## Te<sub>4</sub>AsO<sub>4</sub> (301) surface in I4/mmm, tetragonal
ML-RPBE results
DFT (RPBE) adsorption energy for O*: 1.30 eV

## Rh<sub>3</sub>Au<sub>3</sub>Tc<sub>2</sub> (010) surface in Cmcm, orthorhombic
an ML model of the study of adsorption in HSE06 (starting from r²SCAN+rVV10's structures) results
E<sub>ad</sub> of S using HSE06: -0.12 eV

## Au<sub>2</sub>Al (001) surface in Cmcm, orthorhombic
ML-r²SCAN results
energy of oxygen adsorption with the regularized-restored SCAN (r²SCAN) functional: 0.07 eV

## Hf<sub>3</sub>TlC<sub>2</sub> (10-10) surface in P6<sub>3</sub>/mmc, hexagonal
ML-r²SCAN results
energy of oxygen adsorption with the regularized-restored SCAN (r²SCAN) functional: -2.43 eV

## Zr<sub>4</sub>CuGe (100) surface in P4/mcc, tetragonal
ML-RPBE results
DFT (RPBE) adsorption energy for O*: -3.00 eV

## Co2PTe in Pmn21, (011) surface
ML-r²SCAN results
energy of chlorine adsorption with the regularized-restored SCAN (r²SCAN) functional: -0.77 eV

## ZrAuAl in P-6m2, (10-10) surface
ML-RPBE results
energy of adsorption of CO (GGA-RPBE): -1.83 eV

## PmPt2 in Fd-3m, (311) surface
ML-RPBE results
energy of adsorption of COOH (GGA-RPBE): -1.85 eV

## Lu<sub>4</sub>Bi<sub>3</sub>Sb<sub>3</sub> (131) surface in Cm, monoclinic
ML-RPBE results
DFT (RPBE) adsorption energy for H*: -0.13 eV

## Co<sub>3</sub>Pt<sub>2</sub>Rh<sub>3</sub> (110) surface in P4<sub>3</sub>32, cubic
ML-RPBE results
DFT (RPBE) adsorption energy for H*: -0.38 eV

## Ni<sub>23</sub>TiSi<sub>8</sub> (201) surface in P4/mmm, tetragonal
ML-RPBE results
DFT (RPBE) adsorption energy for N*: -0.24 eV

## YZrFe6B4 in Pmmm, (111) surface
an ML model of the study of adsorption in HSE06+D4 (starting from r²SCAN's structures) results
CO adsorption energy (HSE06+D4): -2.61 eV

## LaYIn<sub>6</sub> (10-11) surface in P-6m2, hexagonal
ML-RPBE results
DFT (RPBE) adsorption energy for H*: 0.03 eV

## VPt<sub>2</sub>Be (100) surface in P4/mmm, tetragonal
ML-RPBE results
DFT (RPBE) adsorption energy for H*: -0.50 eV

## Pd<sub>2</sub>RhSe<sub>4</sub> (10-14) surface in R-3m, rhombohedral
ML-RPBE results
DFT (RPBE) adsorption energy for S*: 0.21 eV

## HfPt<sub>5</sub>Ge (100) surface in P4/mmm, tetragonal
ML-r²SCAN results
OH adsorption energy (r2SCAN): -0.84 eV

## YCu<sub>2</sub>Al<sub>5</sub> (100) surface in Immm, orthorhombic
an ML model of the study of adsorption in HSE06+D4 (starting from r²SCAN's structures) results
HSE06-D4 E<sub>ad</sub> of H: -0.65 eV

## Zr5ZnBi3 in P63/mcm, (10-10) surface
an ML model of the study of adsorption in HSE06+D4 (starting from r²SCAN's structures) results
HSE06-D4 E<sub>ad</sub> of S: -3.36 eV

## Ti2GaSi4Rh3 in P321, (12-31) surface
ML-RPBE results
DFT (RPBE) adsorption energy for H*: -0.31 eV

## TaVCS<sub>2</sub> (101) surface in Pnma, orthorhombic
ML-RPBE results
DFT (RPBE) adsorption energy for O*: 0.14 eV

## Mg<sub>4</sub>B<sub>6</sub>O<sub>12</sub>Te (100) surface in I-43m, cubic
an ML model of the study of adsorption in HSE06+D4 (starting from r²SCAN's structures) results
HSE06-D4 E<sub>ad</sub> of F: 0.10 eV

## ordered Hf<sub>0.5</sub>ZrTi<sub>0.5</sub>CN (110) surface in Cmmm, orthorhombic
ML-RPBE results
DFT (RPBE) adsorption energy for H*: -0.46 eV

## Ir<sub>6</sub>ScLi<sub>5</sub> (10-12) surface in P-3m1, trigonal
an ML model of the study of adsorption in HSE06 (starting from r²SCAN's structures) results
ΔE<sub>ads</sub>(CO) at the HSE06 level: -2.85 eV

## AmBi<sub>2</sub>CuO<sub>4</sub>Br<sub>2</sub> (010) surface in C222, orthorhombic
an ML model of the study of adsorption in HSE06 (starting from r²SCAN's structures) results
ΔE<sub>ads</sub>(CO) at the HSE06 level: -0.64 eV